Source of all values: a machine-learned model estimating the named method's output, not calculations or measurements. Some random noise has been added.

Property: cluster binding energy (isolated neutral vacancy and dopants minus the neutral cluster); system: a vacancy with three Be and one In on neighbouring lattice sites in Si (Fd-3m); surrogate HSE06 value: about 5.6 eV.
When a complex of Cu on the Si sublattice and the V_Si defect at nearest-neighbour separation in SiC (P63mc) is treated with surrogate HSE06, the pair stabilization energy (energy saved by combining two neutral defects into a neutral complex) is 0.6 eV.
Density functional theory with surrogate r2SCAN puts the best-site segregation energy (interface minus semiconductor interior) for an interstitial Ta atom at the Si(001) face beneath a layer of Rh2Sb (remark: an idealized interface) at about -2.4 eV.
The short answer is that the surrogate HSE06 cumulative binding energy for a dopant-vacancy complex of composition As2Be2V in Si (remark: all defects neutral) is 6.70 eV.
Surrogate HSE06 puts the interstitial-to-cluster binding energy for the defect in Ge (Fd-3m) made by adding the F_i defect to the vacancy-centred Sb2V cluster (remark: all defects neutral) at about 1.60 eV.
For reference, the surrogate HSE06 binding energy (energy released when two neutral defects form a neutral pair) for the first-neighbour pair formed by the Fe interstitial and an interstitial O atom in SiGe (F-43m) is 0.7 eV.
According to surrogate HSE06, the complex binding energy (sum of the two neutral formation energies minus that of the neutral pair) for monolayer WSe2 with one Ca atom in place of a host W atom sitting right next to an adsorbed N atom equals 0.6 eV.
When Al3Sc(111) on TiSi(001) (FeB structure) with B impurities at 9.2e14 cm⁻² where the two meet (remark: not checked against measurements) is treated with surrogate r2SCAN, the film-substrate work of separation (including relaxation, with the impurity remaining on the surface where it is more stable) is 2.4 J/m².
[surrogate HSE06] The pair binding strength (energy by which the neutral pair lies below its separate neutral constituents) for Fe substituting for Ge and vanadium occupying one Si site on neighbouring sites in SiGe (F-43m) is 2.8 eV.
System: Se on a host lattice site at the interface that SiGe(001) forms with Ga (α-gallium) (remark: an idealized interface); functional: surrogate r2SCAN; interfacial segregation energy: -1.76 eV.
Based on surrogate HSE06, the defect-pair binding energy (all species neutral, positive for attraction) for the Ca_Ge substitutional defect paired with an interstitial W atom at nearest-neighbour distance in SiGe, ordered as zinc blende (the real alloy is random) is estimated at about 2.2 eV.
For reference, the surrogate r2SCAN dopant segregation energy for YGa6 (relaxed from COD 1523759) on SiGe(110) with one O atom in an interstitial position at the interface (remark: an idealized interface) is -1.1 eV.
